CuTi3S6 in #148
functional: ML-r²SCAN
ρ(300 K): 97 micro-ohm cm

Sn on AlN(10-10)
functional: ML-r2SCAN with HSE06 band edges
remark: this method failed a lab check
barrier height ΦBn: 2.48 eV

Sc3SbTe6 in #160, (10-17) surface plane
functional: ML-r2SCAN+rVV10
surface energy γ: 0.45 J m-2

InGaAs (25% In)/In0.6875Ga0.3125As0.0625P0.9375 heterostructure, (001) orientation, at the in-plane lattice constant of In0.625Ga0.375As
functional: ML-HSE06 + spin-orbit coupling
remark: this method failed a lab check
CBM of In0.6875Ga0.3125As0.0625P0.9375 relative to In0.25Ga0.75As: 0.32 eV